Predictions of a model fitted to DFT for known or invented materials (not simulated directly).

| Formula | Method | Remark | Formation energy per atom (E_form) [eV atom⁻¹] |
|---|---|---|---|
| glassy C-B (4 at.% B, balance C, mass density 3.399 g cm⁻³) | ML-r2SCAN+rVV10 | a learned potential made the glass | 0.6 |
| glassy zirconium germanium tungsten oxide (Ge/(Zr+Ge+W) = 0.32, W/(Zr+Ge+W) = 0.24) | ML-r2SCAN+rVV10 | a learned potential made the glass | -2.6 |
| glassy Te-Se-Ge-S (19 at.% Se, 16 at.% Ge and 10 at.% S, balance Te) | ML-r2SCAN+rVV10 | a learned potential made the glass | 0.0 |
| amorphous Si76Al15Ti9 oxide | ML-r2SCAN+rVV10 | a learned potential made the glass | -3.0 |
| amorphous La53Hf47 oxynitride with 42% N | ML-r2SCAN+rVV10 | a learned potential made the glass | -2.8 |
| amorphous Ge50Se19As18Te13 | ML-r2SCAN+rVV10 | a learned potential made the glass | 0.0 |
| amorphous W70B21Nb9 | ML-r2SCAN | a learned potential made the glass | 0.2 |
| amorphous Hf70Al30 oxynitride with 48% N | ML-r2SCAN+rVV10 | a learned potential made the glass | -2.6 |
| glassy Te-Sb-Ge (30 at.% Sb and 13 at.% Ge, balance Te) | ML-r2SCAN+rVV10 | a learned potential made the glass | 0.0 |
| glassy B-Si-Y (17 at.% Si and 10 at.% Y, balance B, mass density 2.732 g cm⁻³) | ML-r2SCAN+rVV10 | a learned potential made the glass | 0.0 |
| glassy BAlON (31.3 at.% B, 17.6 at.% Al, 6.6 at.% O and 44.5 at.% N) | ML-r2SCAN+rVV10 | a learned potential made the glass | -1.3 |
| glassy zinc silicon indium oxide (Si/(Zn+Si+In) = 0.22, In/(Zn+Si+In) = 0.17) | ML-r2SCAN+rVV10 | a learned potential made the glass | -2.0 |
| glassy SiBON (24.7 at.% Si, 15.8 at.% B, 32.8 at.% O and 26.8 at.% N) | ML-r2SCAN+rVV10 | a learned potential made the glass | -1.9 |
| glassy C:H (31 at.% H, mass density 3.156 g cm⁻³) | ML-r2SCAN+rVV10 | a learned potential made the glass | 0.4 |
| glassy SiCaBaON (21.5 at.% Si, 12.5 at.% Ca, 10.7 at.% Ba, 33.1 at.% O and 22.1 at.% N) | ML-r2SCAN+rVV10 | a learned potential made the glass | -2.4 |
| glassy As-Sb-S-Ga (28 at.% Sb, 22 at.% S and 15 at.% Ga, balance As) | ML-r2SCAN+rVV10 | a learned potential made the glass | -0.1 |
| glassy Ge-Ag (15 at.% Ag, balance Ge) | ML-r2SCAN+rVV10 | a learned potential made the glass | 0.3 |
| melt-quenched amorphous Fe-P-C (27 at.% P and 6 at.% C, balance Fe) | ML-r2SCAN | a learned potential made the glass | -0.1 |
| melt-quenched amorphous W-Ba (21 at.% Ba, balance W) | ML-r2SCAN | a learned potential made the glass | 0.5 |
| glassy zirconium tantalum yttrium oxide (Zr0.86Ta0.11Y0.03O2.04) | ML-r2SCAN+rVV10 | a learned potential made the glass | -3.6 |
| glassy SiAlBaYON (26.3 at.% Si, 7 at.% Al, 4.5 at.% Ba, 3.3 at.% Y, 31.2 at.% O and 27.7 at.% N) | ML-r2SCAN+rVV10 | a learned potential made the glass | -2.2 |
| amorphous Ti63Ca23Al10Zr4 oxide | ML-r2SCAN+rVV10 | a learned potential made the glass | -3.4 |
| amorphous Mo74Zr23H3 at 2.944 g/cm³ | ML-r2SCAN+rVV10 | a learned potential made the glass | 0.4 |
| amorphous Al92Sb8 oxynitride with 20% N | ML-r2SCAN+rVV10 | a learned potential made the glass | -2.7 |
| glassy zirconium hafnium silicon tantalum oxide (Hf/(Zr+Hf+Si+Ta) = 0.31, Si/(Zr+Hf+Si+Ta) = 0.13, Ta/(Zr+Hf+Si+Ta) = 0.05) | ML-r2SCAN+rVV10 | a learned potential made the glass | -3.5 |
| glassy In-S-Se-As (32 at.% S, 15 at.% Se and 6 at.% As, balance In) | ML-r2SCAN+rVV10 | a learned potential made the glass | -0.5 |
| amorphous Ta52N39Bi9 oxide | ML-r2SCAN+rVV10 | a learned potential made the glass | -2.4 |
| melt-quenched amorphous Fe-P-Ti-Si (17 at.% P, 14 at.% Ti and 5 at.% Si, balance Fe) | ML-r2SCAN | a learned potential made the glass | -0.2 |
| melt-quenched amorphous Co-B-Si-Zr (19 at.% B, 12 at.% Si and 5 at.% Zr, balance Co) | ML-r2SCAN | a learned potential made the glass | -0.1 |
| glassy B-doped La2O3 (16 cation % B) | ML-r2SCAN+rVV10 | a learned potential made the glass | -3.6 |
| amorphous Si49Zr22B14Zn15 oxynitride with 24% N | ML-r2SCAN+rVV10 | a learned potential made the glass | -2.4 |
| amorphous Ta41Ge37Si22 oxide | ML-r2SCAN+rVV10 | a learned potential made the glass | -2.5 |